Machine-learning estimates, not calculations

formula  space group  system  method  result
α-quartz SiO2  -  complex of substitutional As on the Si site and C at an interstitial site at nearest-neighbour separation  ML-estimated HSE06  binding energy, neutral complex from neutral partners 2.51 eV
α-Al2O3  -  As on O's site next to Si on Al's site  ML-HSE06  complex binding energy, As_O(+3) + Si_Al(+1) → As_O–Si_Al(+4) -0.58 eV
zinc-blende CdTe  -  C occupying one Te site next to substitutional I on the Te site  ML-HSE06  binding energy (positive if they attract) (Fermi level at mid-gap) 0.65 eV
zircon (ZrSiO4)  -  Cl_O-Sc_Zr pair  estimated HSE06  reaction energy gain for Cl_O(+1) + Sc_Zr(+1) → Cl_O–Sc_Zr(+2) 0.56 eV
c-Si  -  Na_i defect adjacent to the Cu_i defect  ML-estimated HSE06  binding energy with pair and constituents neutral 0.37 eV
polar orthorhombic HfO2  -  As on Hf's site next to interstitial H  ML-estimated HSE06  reaction energy gain for As_Hf(-1) + H_i(+1) → As_Hf–H_i(0) 0.81 eV
wurtzite GaN  P63mc  single Hf atom replacing Ga directly beside F substituting for N  surrogate HSE06  fixed-charge binding energy (q = +1) 0.52 eV
bixbyite In2O3  Ia-3  Zr on In's site next to interstitial Ni  surrogate HSE06  complex binding energy for total charge +1 0.05 eV